Predictions of a model fitted to DFT for materials that may not exist (not calculations)

- melt-quenched amorphous (MgO)0.825(Al2O3)0.13(TiO2)0.045: an ML model of a learned potential density 3.0 g/cm³
- Ca5Mg10Nb2Pd3 [P42/n]: ML-DFT-r2SCAN phonon-limited resistivity at 300 K 47 μΩ cm
- NbB (niobium monoboride) [Cmcm, no. 63], migration of the boron vacancy, path: the easiest: ML-r²SCAN on a learned potential's paths migration barrier 1.6 eV
- TiW(111) [bcc (111)]/AgCd2InS4(100) [Pmn21]: ML-r²SCAN+rVV10 with HSE06 band edges (remark: this method failed a lab check) electron barrier 0.1 eV
- amorphous Fe55Na18Si27: ML-DFT-r2SCAN (remark: a learned potential made the glass) density 4.9 g/cm³
- Ba6Cu6Mn3Pb3S32Sb2Sn6 [R3, no. 146]: ML-DFT-r2SCAN mean lattice thermal conductivity with one isotope of each element at 300 K by the Boltzmann equation in r2SCAN 0.5 W/(m K)
- La4Pd12Zn [Im-3m]: ML-DFT-r2SCAN estimated band gap 0.0 eV
- HfLi2N2 [P-3m1, no. 164], neutral missing nitrogen atom, N-rich: ML-DFT-r2SCAN defect formation energy 4.7 eV
- AlFeRu2 (111) surface [Fm-3m, no. 225]: an ML model of the study of adsorption in HSE06+D4 (starting from r²SCAN's structures) adsorption energy of F by HSE06+D4 -1.1 eV
- N3TcTi [Pnma, no. 62]: ML-DFT-r2SCAN energy of formation -0.7 eV/atom
- Pd7Zn [P-6m2, no. 187], migration of the palladium vacancy, path: the easiest: ML-r²SCAN on a learned potential's paths migration barrier 0.9 eV
- amorphous Ta81Zr19 oxide: ML-DFT-r2SCAN (remark: a learned potential made the glass) static dielectric constant 20
- SrCN2(11-20)/rhombohedral BaTiO3(11-20) junction: ML-r²SCAN+rVV10 (remark: this method failed a lab check) work of separation 1.2 J/m²
- amorphous Se80Hf20 oxynitride with 73% N: ML-r²SCAN+rVV10 (remark: a learned potential made the glass) formation energy -0.7 eV/atom
- Y2Mn3Sn2Ru2C3 [I4mm], (107) surface: ML-DFT-r2SCAN adsorption energy of H by r2SCAN -0.8 eV
- ZnN2 [I4122], P on N's site: ML-DD-RSH-CAM (remark: further charges may be stable) transition level above valence band (+1/0) 0.9 eV